Values estimated by a neural network for materials that may not exist (not calculations).

Calculations on ordered BaSi2.5Ge4.5 in I-4 (at 300 K) with ML-DFT-r2SCAN yield a κ_lat without phonon-isotope scattering of 3 W m-1 K-1.
With ML-HSE06 with spin–orbit coupling, we obtain for the AlGaSb (37.5% Al)/InAs heterojunction on a (001) GaSb substrate (remark: this method failed a lab check) a valence band offset of Al0.375Ga0.625Sb with respect to InAs of 0.4 eV.
Calculations on glassy 88.1SiO2·8.3MgO·3.6Y2O3 with an ML model of a learned potential yield a mass density of 2.4 g/cm^3.
Calculations on Cs2MnRh2Se6 in C2/m with ML-DFT-r2SCAN yield a CBM effective mass of 1.8 mₑ.
With an ML model of the study of a defect (r2SCAN, against HSE06's band edges, with one trapped carrier's self-interaction removed), we obtain for a F_i center in B3O3N in P63/mmc (remark: further charges may be stable) a mid-gap defect formation energy in the most favourable chemical-potential limit of 2.1 eV.
With ML-r2SCAN with HSE06 band edges, we obtain for an Au_Zn center in Zn2BeO3 in Imm2 (in the growth that favours it most) (remark: further charges may be stable) a ΔH_f (E_F = E_VBM + E_g/2) of 2.7 eV.
Calculations on a dilute Co solute in tantalum in Im-3m with ML-DFT-r2SCAN yield a heat of solution ΔH_sol from the pure element of 0.3 eV.
Calculations on Sr3GeO7(110) surface in C2221 with ML-DFT-r2SCAN yield a surface energy per unit area of 0.7 J m⁻².
With ML-r2SCAN+rVV10 on a learned potential's paths, we obtain for migration of the arsenic vacancy in Na2Sn3Bi8As6 in C2/m (path: the easiest) a migration energy ΔE_m of 1.0 eV.
With ML-DFT-r2SCAN, we obtain for Sr2ScNbO6 in P21/c a κ_L (avg., isotopically pure, 300 K, r2SCAN-BTE) of 3.2 W m-1 K-1.
With ML-r2SCAN+rVV10 with HSE06 band edges, we obtain for a F_S center in barium disulfide in C2/c (in the growth that favours it most) (remark: further charges may be stable) a ΔH_f (E_F = E_VBM + E_g/2) of 1.4 eV.
With ML-DFT-r2SCAN, we obtain for W3MnB4(120) surface in Pmm2 a WF of 4.7 eV.
Calculations on Nb3RuIr2 in Cmmm with ML-DFT-r2SCAN yield a bulk modulus K of 268 GPa.
With ML-DFT-r2SCAN, we obtain for the (01-12) surface of NaAlS2 in R-3m a surface energy per unit area of 0.4 J m⁻².
Calculations on a Br_i center in RbBiBrF3 in P-1 with ML-r2SCAN with HSE06 band edges (remark: further charges may be stable) yield an E(-/0) - E_VBM of 1.8 eV.
With ML-DFT-r2SCAN, we obtain for painite (CaAl9ZrO15(BO3)) (at 300 K) a κ_lat without phonon-isotope scattering of 7 W m-1 K-1.
With an ML model of a dielectric-dependent hybrid with spin–orbit coupling, we obtain for the β-(In0.25Ga0.75)2O3/β-Al0.25In0.25Ga1.5O3 heterojunction on a (010) β-AlGaO3 substrate (remark: this method failed a lab check) a conduction band offset of β-Al0.25In0.25Ga1.5O3 with respect to β-In0.5Ga1.5O3 of 0.5 eV.
Calculations on Ca3Cu8Sn4 in P63mc with ML-DFT-r2SCAN yield a predicted bandgap energy of 0.0 eV.
Calculations on SmLu3AlAg21O39 in P43212 with ML-r2SCAN and PBEsol+U yield a low-frequency dielectric constant of 17.
With ML-DFT-r2SCAN, we obtain for La3Mg10BiIr2 in Cm an elastic shear modulus of 23 GPa.
Calculations on Ti3Al3C5(11-22) surface in P-31c with ML-DFT-r2SCAN yield a r2SCAN-calculated hydrogen adsorption energy ΔE_H of -1.1 eV.
Calculations on chromium(II) sulfide(100) surface in Fm-3m with ML-r2SCAN+rVV10 yield a WF of 4.2 eV.
With ML-r2SCAN+rVV10, we obtain for a film of Au(110) (Fm-3m) on AgCl(100) (Fm-3m) (remark: this method failed a lab check) an interfacial work of separation of 1.1 J m⁻².
Calculations on Fm-3m Na2S(111) on F-43m InSb(110) with ML-r2SCAN+rVV10 with HSE06 band edges yield a valence band offset of Na2S with respect to InSb of -1.3 eV.
With ML-r2SCAN+rVV10, we obtain for P63/mcm Hf5Si3(0001) on R-3m SrUO4(01-12) (remark: this method failed a lab check) an interfacial work of separation of 3.0 J m⁻².
Calculations on CsBaFe3O6 in P21 with ML-r2SCAN+U yield an elastic shear modulus of 23 GPa.
With ML-r2SCAN+rVV10, we obtain for a film of LiB3O5(100) (Pna21) on MgCN2(01-12) (R-3m) (remark: this method failed a lab check) an interfacial work of separation of 0.7 J m⁻².
With ML-DFT-r2SCAN, we obtain for glassy 75SiO2·13.1B2O3·7.5P2O5·4.4La2O3 (remark: a learned potential made the glass) a zero-frequency dielectric constant of 4.8.
Calculations on KLiZn2As2 in P-3m1 with ML-r2SCAN+rVV10 yield a m_h of 0.4 mₑ.
With ML-DFT-r2SCAN, we obtain for Ta3Ru4Ga in P4/mmm an intraband plasma frequency of 3.9 eV.
With ML-DFT-HSE06, we obtain for N on Sn's site in HfNiSn in F-43m (remark: further charges may be stable) an E(-/0) - E_VBM of 0.2 eV.
With ML-r2SCAN+rVV10 with HSE06 band edges, we obtain for AlAs(110) (F-43m)/SnO2(101) (P42/mnm) a valence band offset of AlAs with respect to SnO2 of 2.4 eV.